a-Si0.51Zr0.49O2 | ML-r2SCAN+rVV10 (remark: a learned potential made the glass) | tensile modulus: 87 GPa
amorphous Al20Ge14S66 | ML-r2SCAN+rVV10 (remark: a learned potential made the glass) | tensile modulus: 26.7 GPa
amorphous B82Y18 oxide | ML-r2SCAN+rVV10 (remark: a learned potential made the glass) | tensile modulus: 61 GPa
amorphous In36Zn33Si26Ta5 oxide | ML-r2SCAN+rVV10 (remark: a learned potential made the glass) | tensile modulus: 92 GPa
a-Si0.81Al0.16Zn0.03O1.89 | ML-r2SCAN+rVV10 (remark: a learned potential made the glass) | tensile modulus: 71 GPa
a-Zn0.79Te0.13Si0.08O1.21 | ML-r2SCAN+rVV10 (remark: a learned potential made the glass) | tensile modulus: 79 GPa
Co74P9Si6Zr11 metallic glass | ML-r2SCAN (remark: a learned potential made the glass; the modulus is about 15% above a fully relaxed glass's) | tensile modulus: 155 GPa
a-Al0.81Ba0.19O1.405 | ML-r2SCAN+rVV10 (remark: a learned potential made the glass) | tensile modulus: 97 GPa
a-Hf0.65Al0.35OxNy (N/(N+O) = 0.48) | ML-r2SCAN+rVV10 (remark: a learned potential made the glass) | tensile modulus: 168 GPa
a-O10Si66Ta24 (density 2.314 g/cm³) | ML-r2SCAN+rVV10 (remark: a learned potential made the glass) | tensile modulus: 132 GPa
a-Zr0.54Sc0.46O1.77 | ML-r2SCAN+rVV10 (remark: a learned potential made the glass) | tensile modulus: 141 GPa
a-In37Se44Te19 | ML-r2SCAN+rVV10 (remark: a learned potential made the glass) | tensile modulus: 30.8 GPa
a-La0.88Zr0.12O1.56 | ML-r2SCAN+rVV10 (remark: a learned potential made the glass) | tensile modulus: 82 GPa
amorphous Co82B18 oxide | ML-r2SCAN+rVV10 (remark: a learned potential made the glass) | tensile modulus: 96 GPa
non-crystalline Ti0.79B0.21O1.9 | ML-r2SCAN+rVV10 (remark: a learned potential made the glass) | tensile modulus: 108 GPa
a-Ge48S15Se37 | ML-r2SCAN+rVV10 (remark: a learned potential made the glass) | tensile modulus: 29.9 GPa
amorphous S61Zn31Ga8 oxide | ML-r2SCAN+rVV10 (remark: a learned potential made the glass) | tensile modulus: 47.8 GPa
a-Ag37Se27Te36 | ML-r2SCAN+rVV10 (remark: a learned potential made the glass) | tensile modulus: 32.4 GPa
a-Hf0.52Sc0.23Ta0.2Ti0.05O1.985 | ML-r2SCAN+rVV10 (remark: a learned potential made the glass) | tensile modulus: 134 GPa
amorphous Sb79P21 oxide | ML-r2SCAN+rVV10 (remark: a learned potential made the glass) | tensile modulus: 65 GPa
amorphous Si54Al25Ge21 oxide | ML-r2SCAN+rVV10 (remark: a learned potential made the glass) | tensile modulus: 68 GPa
a-Al0.49Si0.38Ti0.13O1.755 | ML-r2SCAN+rVV10 (remark: a learned potential made the glass) | tensile modulus: 100 GPa
B10Fe55Hf20P15 metallic glass | ML-r2SCAN (remark: a learned potential made the glass; the modulus is about 15% above a fully relaxed glass's) | tensile modulus: 143 GPa
a-Sn0.33In0.29Ga0.2Zn0.18O1.575 | ML-r2SCAN+rVV10 (remark: a learned potential made the glass) | tensile modulus: 115 GPa